crystal, theory, mass density ρ_m [g/cm3]
amorphous Sb27As6Te34S33, an ML model of a learned potential, 4.94
amorphous As11S67Sb5Si17, an ML model of a learned potential, 2.25
"amorphous SiO2-Y2O3-La2O3 (22.7 mol% Y2O3 and 19.1 mol% La2O3, balance SiO2)", an ML model of a learned potential, 4.53
amorphous Si0.75Y0.25OxNy (N/(N+O) = 0.37), an ML model of a learned potential, 3.36
amorphous Ta oxynitride with 35% N, an ML model of a learned potential, 6.09
amorphous Sb63Sr37 oxide, an ML model of a learned potential, 4.49
"amorphous Ga2O3-Ta2O5-Sc2O3 (37 mol% Ta2O5 and 20 mol% Sc2O3, balance Ga2O3)", an ML model of a learned potential, 5.55
amorphous Ge11Ga9Se56S24, an ML model of a learned potential, 3.68
amorphous Ge31Sb13Se20Si11Te25, an ML model of a learned potential, 4.80
amorphous Ga22Sb6Se27Te45, an ML model of a learned potential, 5.24
amorphous Si0.65Ta0.27Y0.08OxNy (N/(N+O) = 0.4), an ML model of a learned potential, 4.51
amorphous Si0.85Sc0.15O1.925, an ML model of a learned potential, 2.33
amorphous Al0.76Si0.16Mg0.08O1.54, an ML model of a learned potential, 2.81
"amorphous SiO2-TiO2-Sc2O3 (28.6 mol% TiO2 and 9.9 mol% Sc2O3, balance SiO2)", an ML model of a learned potential, 2.79
amorphous As31Sb12Se57, an ML model of a learned potential, 4.51
"amorphous SiO2-MgO-Ta2O5 (37.5 mol% MgO and 4.2 mol% Ta2O5, balance SiO2)", an ML model of a learned potential, 3.02
amorphous S27Sb16Te57, an ML model of a learned potential, 5.22
amorphous Ga41Se14Si45, an ML model of a learned potential, 4.18
amorphous As0.4Te0.4Se0.2, an ML model of a learned potential, 5.02
"amorphous Al2O3-Y2O3-SiO2 (38.7 mol% SiO2 and 19.4 mol% Y2O3, balance Al2O3)", an ML model of a learned potential, 3.36
amorphous S oxide, an ML model of a learned potential, 2.96
amorphous Mg0.53Si0.34Ta0.13OxNy (N/(N+O) = 0.21), an ML model of a learned potential, 3.82
amorphous S80Sb9Te11, an ML model of a learned potential, 3.01
amorphous Si0.85Al0.12Sr0.03OxNy (N/(N+O) = 0.38), an ML model of a learned potential, 2.71
amorphous Si0.75Al0.21La0.04OxNy (N/(N+O) = 0.06), an ML model of a learned potential, 2.54
"amorphous La2O3-SrO-SiO2 (31.6 mol% La2O3 and 19.7 mol% SiO2, balance SrO)", an ML model of a learned potential, 5.04
amorphous As4S6Se58Sn32, an ML model of a learned potential, 4.80
amorphous Ge20Se58Si22, an ML model of a learned potential, 3.71
amorphous Si0.56Al0.31La0.13OxNy (N/(N+O) = 0.39), an ML model of a learned potential, 3.42
"amorphous MgO-SiO2-Al2O3 (25.6 mol% SiO2 and 11.1 mol% Al2O3, balance MgO)", an ML model of a learned potential, 2.80
amorphous Si-Ta-O (cation ratio Si:Ta = 96:4), an ML model of a learned potential, 2.39
amorphous Si73Sc18Al9 oxynitride with 26% N, an ML model of a learned potential, 2.74